A fitted model's guesses for materials that may not exist:

Crystal, Space group, Method, Electron effective mass m* [m_e]
B1 H2 O5 P1, P1, ML-r2SCAN, 0.56